Approximate values from a learned model for materials that may not exist.

At the ML-r2SCAN with HSE06 band edges level, a Zn atom occupying a Te lattice site (Zn(Te)) in β-tellurium trioxide (remark: further charges may be stable) shows a trap depth Ec − Et (0/-) of 1.64 eV. At the ML-r2SCAN level, Zn5Ni (space group P4/mmm) shows a shear sound velocity of 2.04 km/s. At the ML-r2SCAN+U level, CaFeAu2O4 (space group P2/m) shows a maximum atomic magnetic moment μ_max of 4.0 μ_B. At the ML-r2SCAN level, YIrAl4 (space group Pmma) shows a volume-normalized absorption cross section of a small nanosphere in water (700–1350 nm) of 2.88 μm²/μm³.